{"compound": "P-3m1 HfTe2(0001) on Fd-3m Ge(110)", "method": "ML-r2SCAN+rVV10", "remark": "this method failed a lab check", "work of separation per unit area [J/m²]": 0.32}
{"compound": "Pt3Sn on AlGaN2(0001)", "method": "ML-r2SCAN", "interface energy per unit area [J/m²]": 0.96}